Approximate values from a learned model:

Formula, Symmetry, Functional, Formation energy from the elements [eV per atom]
AsGaO5Si, "C2/c, no. 15", ML-r²SCAN+rVV10, -2.09